Machine-learning estimates, not calculations

estimated DFT-HSE06 predicts that a fluorine interstitial next to a chromium interstitial (F_i–Cr_i) in silicon has an association energy (Fermi level in the middle of the gap, > 0 is attractive) of 0.59 eV.
ML-predicted DFT-r2SCAN gives tungsten hopping between interstitial positions in monoclinic hafnium oxide (No. 14) (1+ charge state) a migration barrier of 2.98 eV.
ML-predicted DFT-HSE06 predicts that a nitrogen dopant on a carbon site next to an iodine dopant on a carbon site (N_C–I_C) in 4H-silicon carbide has an association energy (I_C⁻ + N_C⁺ + e⁻ ⇌ (I_C–N_C)⁻, > 0 is attractive) of 0.84 eV.
ML-predicted DFT-HSE06 gives a phosphorus dopant on an aluminum site next to a lithium dopant on an aluminum site (P_Al–Li_Al) in alpha-alumina (remark: shallow levels aren't counted) a transition level ε(+/0) measured from the VBM of 0.78 eV.
estimated DFT-HSE06 gives germanium hopping between interstitial positions in tetragonal zirconia (No. 137) (2+ charge state) a migration barrier of 1.75 eV.
ML-estimated DFT-HSE06 predicts that vanadium hopping between interstitial positions in β-gallium oxide (No. 12) (2+ charge state) has a migration barrier of 0.97 eV.
ML-DFT-HSE06 predicts that a fluorine dopant on a nitrogen site next to a barium dopant on a gallium site (F_N–Ba_Ga) in gallium nitride has an association energy (Ba_Ga⁻ + F_N²⁺ ⇌ (Ba_Ga–F_N)⁺, > 0 is attractive) of 2.18 eV.
ML-DFT-HSE06 gives an oxygen dopant on an arsenic site next to a chlorine dopant on an arsenic site (O_As–Cl_As) in gallium arsenide (remark: shallow levels aren't counted) a transition level ε(3+/+) measured from the VBM of 0.26 eV.